Estimates for ideal, clean interfaces

- Na(110) (Im-3m) on NbSe2(0001) (P6_3/mmc): surrogate r²SCAN+rVV10 work per unit area to separate the interface into two free surfaces 1.45 J m-2
- ZnTiO3(0001) (R-3) on GaSb(100) (F-43m): surrogate r²SCAN+rVV10 work per unit area to separate the interface into two free surfaces 0.88 J m-2
- Ni3N(0001) (P6_322) on Bi2SiO5(100) (Cmc2_1): surrogate r²SCAN+rVV10 (remark: this method failed a lab check: work of separation) work per unit area to separate the interface into two free surfaces 1.91 J m-2
- film of W(110) on WO3(−101) (monoclinic tungsten trioxide structure): surrogate r²SCAN+rVV10 (remark: this method failed a lab check: a work of adhesion's change between two substrates) reversible work per unit area to separate the interface into two free surfaces 1.37 J m-2
- CoB(001) (Pnma) on MoB2(10-14) (R-3m): surrogate r²SCAN+rVV10 work per unit area to separate the interface into two free surfaces 4.4 J m-2
- Sr2Nb5O9(001) (P4/mmm) on MoB2(10-11) (R-3m): surrogate r²SCAN+rVV10 work per unit area to separate the interface into two free surfaces 2.23 J m-2
- YSi2(10-11) (P6/mmm) on LaNbO4(22-1) (C2/c): surrogate r²SCAN+rVV10 (remark: this method failed a lab check: work of separation) work per unit area to separate the interface into two free surfaces 0.98 J m-2
- ZrRh3(100) (Pm-3m) on Ir(100) (Fm-3m): surrogate r²SCAN+rVV10 work per unit area to separate the interface into two free surfaces 6.43 J m-2
- Ni3C(01-12) (R-3c) on TiGa3(101) (I4/mmm): surrogate r²SCAN+rVV10 work per unit area to separate the interface into two free surfaces 4.11 J m-2
- Mo3B2(110) (P4/mbm) on BaAg5(10-10) (P6/mmm): surrogate r²SCAN+rVV10 work per unit area to separate the interface into two free surfaces 2.55 J m-2
- ScNiSb(100) (F-43m) on As2O5(100) (P2_12_12_1): surrogate r²SCAN+rVV10 work per unit area to separate the interface into two free surfaces 2.6 J m-2
- LuIr2(110) (Fd-3m) on ZrW2(110) (Fd-3m): surrogate r²SCAN+rVV10 work per unit area to separate the interface into two free surfaces 6.21 J m-2
- SrSi6N8(010) (Imm2) on SnO2(100) (P4_2/mnm): surrogate r²SCAN+rVV10 work per unit area to separate the interface into two free surfaces 2.75 J m-2
- R-3c GaF3(10-14) on Pmc21 ScAlN2(110) [wurtzite (10-10)]: surrogate r²SCAN+rVV10 work per unit area to separate the interface into two free surfaces 2.78 J m-2
- IrO2(110) (P4_2/mnm) on CdAs2(110) (I4_122): surrogate r²SCAN+rVV10 (remark: this method failed a lab check: work of separation) work per unit area to separate the interface into two free surfaces 1.03 J m-2
- I4/mmm Pt2Si(112) on I4mm Pb2ZrTiO6(110) [perovskite (100)]: surrogate r²SCAN+rVV10 (remark: this method failed a lab check: work of separation) work per unit area to separate the interface into two free surfaces 1.15 J m-2